Output of a DFT surrogate

When Sr7O(BO3)4 (C2/c) is calculated with ML-HSE06, on the structure from r2SCAN, the high-frequency dielectric constant ε∞ is 2.84.

We ran ML-r2SCAN meta-GGA on orthorhombic CsRbSrCd2O4 (Pbca) and found that its static k value is 12.2.

When cubic MgHfNiZn (F-43m) is calculated with ML-r2SCAN meta-GGA, the intrinsic resistivity at 300 K is 24.9 μΩ-cm.

When the (111) surface of Ba2PtAg (P21/m) is calculated with ML-r2SCAN meta-GGA, the work function is 2.44 eV.

We ran ML-r2SCAN meta-GGA on Ti6In2Ge (P-62m) and found that its ωp is 1.92 eV.

When amorphous Al45Sr40B15 oxynitride with 11% N is calculated with ML-r2SCAN with HSE06's shift (remark: a learned potential made the glass; this method failed a lab check), the predicted optical band gap (Tauc) is 4.64 eV.

When Ge32W68 metallic glass is calculated with ML-r2SCAN with HSE06's shift (remark: a learned potential made the glass; this method failed a lab check), the predicted optical band gap (Tauc) is 2.65 eV.

When the (11-2) surface of NiAlF5 (C2/c) (from the bulk band edges) is calculated with ML-r2SCAN meta-GGA, the ionization energy is 8.76 eV.

When KSrPS4 (Pnma) is calculated with ML-HSE06 hybrid DFT, the high-frequency dielectric constant ε∞ is 3.71.

When Fd-3m Si(111) on I4/mmm Dy2O2Te(103) is calculated with ML-r2SCAN+rVV10 with HSE06 band edges (remark: 4f levels left out), the valence-band offset (Si minus Dy2O2Te) is 0.75 eV.

When largely disordered Sn3Zr on amorphous HfO2 is calculated with ML-r2SCAN meta-GGA (remark: a learned potential made the glass; this method failed a lab check), the effective work function (EWF) is 3.91 eV.

When the (102) surface of RbNaCaLu4O8 (P2/c) (from the bulk band edges) is calculated with ML-r2SCAN meta-GGA, the ionization energy is 4.70 eV.

When a SrSn0.5Zr0.5O3/Pb0.5Ba0.5ZrO3 heterostructure, pseudomorphic on PbSnO3(001) is calculated with an ML model of a dielectric-dependent hybrid + spin-orbit coupling (remark: this method failed a lab check), the conduction-band offset (Ba0.5Pb0.5ZrO3 minus SrZr0.5Sn0.5O3) is -1.38 eV.

When migration of the Ca interstitial in hexagonal calcium fluoride phosphate (P6_3/mmc) (ion charge: 2, path: the easiest) is calculated with ML-r2SCAN on a learned potential's paths, the migration energy is 1.04 eV.

When Rh3Co on amorphous ZrO2 is calculated with ML-r2SCAN meta-GGA (remark: a learned potential made the glass; this method failed a lab check), the effective work function (EWF) is 4.74 eV.

When rhombohedral Mn3InGaAs4 (R3m) is calculated with ML-r2SCAN+rVV10, the ωp is 2.01 eV.